Approximate values: calculated results with some random noise added.

The approximate PBE0 transition level above valence band (-1/-2) for the Nb_{Zr}–Hᵢ complex in monoclinic ZrO₂ (P2₁/c) is 5.5 eV.
Q: What is the approximate r2SCAN transition level above valence band (-2/-3) for the Si_{Hf}–Ti_{Hf} complex in ferroelectric orthorhombic HfO₂? A: about 4.33 eV.
Our approximate PBE0 estimate of the transition level above valence band (+2/+1) for Si on Ga's site next to a vacancy of Ga in β-Ga2O3 (C2/m) (remark: Si_Ga–v_Ga(+2) can rearrange into a lower defect; the host may rearrange around Si_Ga–v_Ga(+2); the host may rearrange around Si_Ga–v_Ga(+1); Si_Ga–v_Ga can rearrange into a lower defect) is 0.41 eV.
The short answer is that the approximate PBE0 transition level above valence band (+1/0) for the Al_{Si}–Hᵢ complex in HfSiO₄ (I4₁/amd) is 0.59 eV.
Checked the approximate PBE0 transition level above valence band (+1/0) for the Al_{Sn}–F_{O} complex in rutile SnO₂ (P4₂/mnm) and got about 1.2 eV.
When the Zr_{Sc} defect in cubic Sc₂O₃ is treated with approximate PBE0, the transition level above valence band (+1/-1) is 5.43 eV.
